ML estimates for materials that may not exist (not calculations).

ML-DFT-r2SCAN run on Co–Nb–P metallic glass (76 at.% Co, 12 at.% Nb and 12 at.% P) (remark: a learned potential made the glass; the modulus is about 15% above a fully relaxed glass's) finished: Young's modulus of elasticity = 164 GPa
ML-DFT-r2SCAN run on Ag3AlGeS5 (#82) finished: ε_∞ (r2SCAN) = 6.3
ML-r2SCAN+rVV10 run on amorphous germanium zirconium titanium tantalum oxide (Zr/(Ge+Zr+Ti+Ta) = 0.11, Ti/(Ge+Zr+Ti+Ta) = 0.08, Ta/(Ge+Zr+Ti+Ta) = 0.05) (remark: a learned potential made the glass) finished: ρ = 4.0 g/cc
ML-DFT-r2SCAN run on BaZn2Hf2O7 (#139), at 300 K finished: lattice thermal conductivity without isotope scattering = 3 W/(m K)
an ML model of the study of adsorption in HSE06 (starting from r2SCAN's structures) run on BaNb2VC5 (P212121), (001) surface finished: HSE06-calculated hydrogen adsorption energy ΔE_H = -0.6 eV
ML-DFT-HSE06 run on a-Ge–Si–Se–S (23 at.% Ge, 25 at.% Si, 32 at.% Se and 20 at.% S) (remark: a learned potential made the glass) finished: predicted E_gap (excl. tail states) = 2.3 eV
ML-DFT-r2SCAN run on LaTi2AlSb2PdAu2 (#139) finished: predicted electronic band gap = 0.0 eV
ML-DFT-r2SCAN run on a-SnNbOx (Sn:Nb = 58:42) (remark: a learned potential made the glass) finished: dielectric constant κ (static) = 17
ML-HSE06 + SOC run on Hg0.5Zn0.3125Mg0.1875S/In0.4375Ga0.5625As on GaAs0.75P0.25(001) (remark: this method failed a lab check) finished: valence band offset (Hg0.5Zn0.3125Mg0.1875S relative to In0.4375Ga0.5625As) = -1.3 eV
ML-r2SCAN+rVV10 run on Ba3LaAsSe3 (#217) finished: predicted electronic band gap = 1.3 eV
ML-r2SCAN with hybrid band edges run on a-In0.9P0.1O1.6/1L WSe2 (remark: a learned potential made the glass; this method failed a lab check) finished: conduction band offset (In0.9P0.1O1.6 relative to WSe2) = -1.4 eV
ML-DFT-r2SCAN run on HfAgGa (#187) finished: predicted electronic band gap = 0.0 eV
ML-r2SCAN with HSE06 band edges run on CaSc2TiO6 (#146), La_Ca defect, in the growth that favours it most (remark: further charges may be stable) finished: formation energy (E_F = E_g/2) = -0.8 eV
ML-DFT-r2SCAN run on a-Al-Si-Ba-O-N (cation ratio Al:Si:Ba = 45:39:16, N/(N+O) = 0.5) (remark: a learned potential made the glass) finished: dielectric constant κ (static) = 10
ML-r2SCAN with HSE06's shift run on amorphous Ta36Al31Si22Zr11 oxide (remark: a learned potential made the glass; this method failed a lab check) finished: predicted Tauc optical gap = 5.0 eV
ML-r2SCAN+rVV10 run on MgIn4Hg3P4Se4 (#148), (01-12) slab finished: ionization potential (IP) = 5.6 eV